# Output of a DFT surrogate for possibly hypothetical materials (not first-principles results)

[ML-r²SCAN+rVV10] glassy 34.8Ta2O5–48.5TiO2–16.7La2O3 (mol%) (remark: a learned potential made the glass): formation energy = -3.31 eV/atom
[ML-r²SCAN with HSE06 band edges] MgZnSeS [R3m], La on Mg's site (remark: further charges may be stable): transition level above valence band (+1/0) = 2.94 eV
[ML-r2SCAN] Ti2Ru3O10 [Cmmm], (201) surface: work function = 5.79 eV
[ML-r2SCAN] orthorhombic Al5 Cu6 [Cmm2]: shear modulus = 66 GPa
[ML-r2SCAN] Ba2Mg6InAg5Rh3 [Cm]: bulk modulus = 55 GPa
[ML-r²SCAN with HSE06 band edges] AlSb(001) contacted by LaRh2 (remark: this method failed a lab check): electron barrier = 0.75 eV
[ML-r²SCAN+rVV10 with HSE06 band edges] Mg2SnSiAs4 [I-4], O on As's site, in the growth that favours it most (remark: further charges may be stable): formation energy with Fermi level in mid gap = 2.45 eV
[ML-r²SCAN+rVV10 with HSE06 band edges] Al(001) coating on Y2Si2O7(110) (thortveitite structure): electron barrier = 1.82 eV
[ML-PBEsol] orthorhombic TaB (tantalum monoboride) [Pmn21]: shear modulus = 226 GPa
[an ML model of the study of adsorption in HSE06+D4 (starting from r²SCAN's structures)] orthorhombic N5 Sc1 Zr4 [Immm], (011) face: adsorption energy of H by HSE06+D4 = -0.76 eV
[ML-r²SCAN+rVV10] P63/mmc Tc(0001) on Pnma SrZnO2(001) (remark: this method failed a lab check): work of separation = 1.95 J/m²
[ML-r2SCAN] orthorhombic Cl2 O11 Te6 [Cmcm]: formation energy = -1.07 eV/atom